Predictions of a model fitted to DFT.

| Formula | Theory | Remark | Result |
|---|---|---|---|
| copper containing dissolved magnesium at 450 kelvin | ML-r2SCAN meta-GGA | - | grain-boundary segregation free energy ΔG_seg -0.48 eV |
| amorphous Sb50Sr15Se35 | ML-r2SCAN+rVV10 | a learned potential made the glass | Young's modulus 28.5 GPa |